# Surrogate-model predictions for real and hypothetical materials (not calculations)

Crystal & Space group & Case & Method & Electron effective mass [m_0] \\
\hline
CrLiSrS3 & Cmcm & - & ML-r²SCAN & 1.13 \\
Ba3Ga3Ge2TaO14 & P321 & - & ML-r²SCAN & 0.45 \\
Pu3NaK2O9 & Pm-3m & - & ML-r2SCAN+U & 2.71 \\
Re3Ba5O15Br & P6_3cm & - & ML-r²SCAN & 22.4 \\
RhKSe2 & P-62m & - & ML-r²SCAN & 0.42 \\
AgAs15O40 & C2 & - & ML-r²SCAN & 3.0 \\
VSn3Sr4O12 & Fmmm & - & ML-r2SCAN+U & 5.2 \\
Ta2Cu4O9 & P2_1/c & - & ML-r²SCAN & 7.6 \\
BiCd2TlO6 & P1 & - & ML-r2SCAN+U & 0.182 \\
C7H8N2O4S & P3 & - & ML-r2SCAN+rVV10 & 6.4 \\
YSbO3 & R-3 & - & ML-r²SCAN & 1.16 \\
AgSr2F7 & P-1 & - & ML-r2SCAN+rVV10 & 7.0 \\
CoLiO2 & R-3m & - & ML-HSE06 with spin-orbit coupling where it matters, over all directions & 1.36 \\
Ga2TeSe2 & I4_1md & - & ML-r2SCAN+rVV10 & 0.42 \\
La5Eu3Sc2O15 & P2/m & - & ML-r²SCAN & 22.6 \\
Ba3Nd6P2RuO18 & R-3 & - & ML-r²SCAN & 10.4 \\
Sr6La3CeTe2H20 & P63mc & - & ML-r²SCAN & 6.6 \\
RhNaF6 & P-1 & - & ML-r²SCAN & 27.6 \\
Ni2HTeO6 & P1 & - & ML-r2SCAN+U & 3.9 \\
HgYLaS4 & P6_3mc & - & ML-r²SCAN & 0.39 \\
KBC4N4 & I4_1/a & - & ML-r²SCAN & 11.7 \\
C4H2N5O6Rb & Pc & carriers: electrons & ML-HSE06 with spin-orbit coupling where it matters, over all directions & 9.0 \\
TiSn2S4 & P2_1/c & - & ML-r2SCAN+rVV10 & 1.59 \\
CuSi2NiO6 & P21/m & - & ML-r2SCAN+U & 18.2 \\
SiV5O12 & C2 & - & ML-r2SCAN+U & 6.0 \\
C12H13VO5 & P-1 & - & ML-r2SCAN+rVV10 & 16.1 \\
Mo2AlGd3O12 & Pna2_1 & - & ML-r²SCAN & 8.6 \\
LiSn2O3(OH)3 & Pnma & - & ML-r2SCAN+rVV10 & 0.39 \\
Al2Cr3GaTe6Se3 & Cmc21 & - & ML-r2SCAN+rVV10 & 1.39 \\
V2U2CuAgO12 & P2_1/c & - & ML-r²SCAN & 16.0 \\
ordered HgTe1.5S4.5 & C2/m & - & ML-r2SCAN+rVV10 & 0.50 \\
Ca6SrSiB6O18 & R-3 & - & ML-r²SCAN & 0.59 \\